Q: What does ML-r2SCAN meta-GGA give for a tetragonal Ba$_{32}$Ti$_3$B$_{15}$Pd$_5$Pt(100) slab (I-4)?
A: The electron work function is 2.35 eV.

Q: What does ML-r2SCAN with HSE06 band edges give for a film of TaPd$_2$ on Si(110) (remark: this method failed a lab check)?
A: The Schottky barrier to the conduction band is 0.58 eV.

Task: estimate the ML-r2SCAN+rVV10 result for a-Al-In-Ta-O (cation ratio Al:In:Ta = 48:36:16) (remark: a learned potential made the glass).
Answer: energy of formation -2.69 eV/atom

Q: What does ML-r2SCAN meta-GGA give for a neutral Mn vacancy in orthorhombic Mn$_6$Al$_5$Si$_6$ (Pmm2) (Mn-rich conditions)?
A: The ΔE$_f$ is 1.23 eV.